ML estimates for real and hypothetical materials.

[ML-r²SCAN] (001)-oriented Rb2Pd3S4 surface [Fmmm]: valence band maximum below the vacuum level = 3.74 eV